Values estimated by a neural network (not first-principles results).

Crystal  Space group  Theory  Predicted smallest valence-to-conduction band separation at the same k-point [eV]
TlLa2PaS6  R3  ML-HSE06  2.54
rhombohedral Ba3W2O9  R-3c, rhombohedral  ML-HSE06  5.05
CuTiAsSe5  P-1  ML-r²SCAN+rVV10  0.49
Mg2InLuO5  Ima2  ML-r²SCAN+U  2.70
triclinic C7H9NO4S  P-1, triclinic  ML-r²SCANh  4.21
triclinic Ca5Nb4SiO13  P-1, triclinic  ML-r²SCAN  0.92
triclinic CrCo8O4(PO4)3F4  P1, triclinic  ML-r²SCAN+U  2.15
MgYCuSeO2  Cmcm  ML-r²SCAN  1.79
triclinic Al6H7N2NaO6  P-1, triclinic  ML-r²SCAN+rVV10  4.58
rhombohedral Mn2Zn3In2Co5Ni3O20  R3, rhombohedral  ML-r²SCAN+U  1.38
tetragonal Ba2TiSiP4  I-42d, tetragonal  ML-r²SCAN+rVV10  0.82
cubic Li6O(PO4)I  F-43m, cubic  ML-HSE06  6.19
orthorhombic RbSeF5  Pnma, orthorhombic  ML-r²SCAN  5.79
K2PdSi5S12  P4/mbm  ML-HSE06  3.02
tetragonal NaCu2EuF8  I422, tetragonal  ML-HSE06  3.87
Ba2HAsO  P21/m  ML-r²SCAN+rVV10  1.38
Ga7Cl10  C2  ML-HSE06  3.68
K4SeS5  Pmmn  ML-r²SCANh  1.95
Cs3Rh(CO2)6  R-3m  ML-r²SCAN  3.36
Cs3RbMgO3  Pc  ML-r²SCAN+U  2.43
orthorhombic K28B32Se9S3  C222_1, orthorhombic  ML-r²SCAN+rVV10  1.70
monoclinic Sr3Ca3ScCo3O12  C2, monoclinic  ML-HSEsol  2.82
monoclinic Cs2Zn2Mo3O12  P2_1/c, monoclinic  ML-r²SCAN  4.16
orthorhombic BaAg2MnP2O8  Ima2, orthorhombic  ML-HSE06  3.14
SrMgTi(GeO4)3  P21  ML-HSE06  4.40
orthorhombic La2SnO5  Pna2_1, orthorhombic  ML-HSE06  4.31
monoclinic Sb2SeO8  P2_1/c, monoclinic  ML-HSE06  2.51
cubic barium titanium sulfide (BaTiS3)  Pm-3m, cubic  ML-r²SCAN+rVV10  0.36
Ca4CdTe5  R-3m  ML-HSE06  2.38
cubic cesium pertechnetate (CsTcO4)  F-43m, cubic  ML-HSE06  5.15
monoclinic Li2LaScS4  P2/m, monoclinic  ML-r²SCAN  2.12
tetragonal Cs4PaF10  P4/m, tetragonal  ML-r²SCAN  1.07